Estimated by a model fitted to DFT

{"compound": "cubic BaNbO3 (111) on a tetragonal MnF2 (101) substrate", "method": "surrogate r2SCAN+rVV10", "remark": "this method failed a lab check: work of separation", "work of separation [J/m²]": 2.03}
{"compound": "Fm-3m TaN(100) on Fm-3m Al(110)", "method": "surrogate r2SCAN+rVV10", "work of separation [J/m²]": 1.6}
{"compound": "cubic CoSi2 (110) on a MAX-phase Ti2GaN (10-10) substrate", "method": "surrogate r2SCAN+rVV10", "work of separation [J/m²]": 2.16}
{"compound": "tetragonal Ni2B (211) on a cubic MgAg (100) substrate", "method": "surrogate r2SCAN+rVV10", "work of separation [J/m²]": 3.01}